# Learned estimates of DFT results for possibly hypothetical materials

crystal & symmetry & system & functional & remark & defect formation energy for a midgap Fermi level, minimized over the allowed atomic chemical potentials [eV] \\
\hline
vanadium pentoxide & Pnma & selenium replacing vanadium (Se$_\text{V}$) & an ML model of the study of a defect (r²SCAN+rVV10, against HSE06's band edges) & further charges may be stable & 0.76 \\